Properties predicted by machine learning for possibly hypothetical materials (not first-principles results).

We ran ML-r2SCAN+rVV10 on amorphous Pb47N24H29 at 2.407 g/cm³ (remark: a learned potential made the glass) and found that its Young's modulus (Y) is 58 GPa.
We ran ML-r2SCAN+rVV10 on 36.3Al<sub>2</sub>O<sub>3</sub>-25Sc<sub>2</sub>O<sub>3</sub>-38.7TiO<sub>2</sub> glass (mol%) (remark: a learned potential made the glass) and found that its Young's modulus (Y) is 138 GPa.